Properties predicted by machine learning

the (101) La2 Mg2 Mo2 O11 surface (#1) was studied in ML-DFT-r2SCAN, where its γ_surf equals 0.82 J/m2.